Machine-learning estimates, not calculations

Compound, Space group, Case, Method, Remark, Result
diamond (carbon), -, defect pair of a substitutional sulfur impurity and vanadium at an interstitial site, ML-HSE06 hybrid DFT, -, binding energy Eb for S_C (q = 0) + vanadium_i (q = 0) → (S_C–vanadium_i) (q = 0) (> 0 is attractive) 3.15 eV
diamond-cubic Ge, Fd-3m, Si on Ge's site next to interstitial Na, ML-predicted HSE06 hybrid DFT, -, binding energy Eb for neutral pair from neutral constituents (> 0 is attractive) -0.01 eV
rutile stannic oxide, -, defect pair of a chlorine-on-oxygen substitution and an oxygen vacancy defect (Cl_O–Vac_O), surrogate HSE06 hybrid DFT, shallow levels aren't counted, transition level (3+/+) above Ev 2.04 eV
2H-tungsten diselenide, P6_3/mmc, defect pair of a sodium-on-tungsten substitution and an antimony-on-tungsten substitution (Na_W–Sb_W), ML-estimated HSE06 hybrid DFT, shallow levels aren't counted, acceptor level (0/-) below Ec 1.04 eV